Wherever a method is named below, the value is a machine-learned estimate of what it would give, not a calculation or measurement. Some random noise has been added.

Within ML-predicted r2SCAN, the segregation energy per dopant atom for N occupying one Si site sitting between the Nb film and the Si(001) surface (remark: an idealized interface) comes to -2.7 eV.
ML-predicted r2SCAN puts the minimum segregation energy (interface minus semiconductor interior, at the most favourable site) for the Li interstitial at the interface of TiAl2 on Si(001) (remark: an idealized interface) at -0.4 eV.
Question: For a pair of adjacent defects in SiGe comprising one F atom in place of a host Ge atom and one Fe atom in place of a host Ge atom, what is the pair binding energy (neutral charge states, negative if unbound) in ML-predicted HSE06? Answer: 1.4 eV.
With the ML-predicted HSE06 functional, the pairwise binding energy for the S_Ge substitutional defect directly beside a single Ge vacancy in SiGe (remark: all defects neutral) works out to 2.68 eV.
As for hafnon, HfSiO4 containing Co occupying one Hf site and the Te-on-O substitution as nearest neighbours, the association energy (energy released on pairing, with all species neutral) with ML-predicted HSE06 comes out at 4.0 eV.
The ML-predicted HSE06 number for the pair binding strength (energy by which the neutral pair lies below its separate neutral constituents) of the Be-on-Ge substitution as a nearest neighbour of Sr substituting for Ge in Ge (Fd-3m) is 1.43 eV.
The trap binding energy (last interstitial only, all species neutral, positive if trapped) obtained with ML-predicted HSE06 for the Hf_i defect held at a cluster of one Si substituted next to a vacancy in Ge is 3.5 eV.
Density functional theory with ML-predicted r2SCAN puts the interface segregation energy (lowest-energy interface site minus semiconductor bulk site) for a single Pt interstitial at the interface that Ge(001) forms with TaC (remark: an idealized interface) at -3.3 eV.
The ML-predicted r2SCAN functional places the bulk-to-interface segregation energy for the Zr_i defect at the interface of Gd5Si3 (relaxed from COD 1533596) on Ge(111) (remark: an idealized interface) at about -3.7 eV.
For the Te-on-O substitution and the Co_i defect on neighbouring sites in polar orthorhombic HfO2, ML-predicted HSE06 gives the binding energy (energy released when two neutral defects form a neutral pair) as 0.48 eV.
Question: For a defect pair in SiGe, ordered as zinc blende (the real alloy is random) with the Ru_Ge substitutional defect next to the Sc-on-Ge substitution, what is the binding energy (separated minus paired, all defects neutral) in ML-predicted HSE06? Answer: about 0.6 eV.
ML-predicted r2SCAN | an interstitial H atom at the junction of Mo and Si(001) (remark: an idealized interface) | segregation energy (best interface site versus semiconductor bulk, negative values favour pile-up) | -1.2 eV
Checked the ML-predicted r2SCAN bulk-to-interface segregation energy for an extra Mn atom between lattice sites at the interface of TiNi2Ga on Ge(110) (remark: an idealized interface) and got about -2.8 eV.
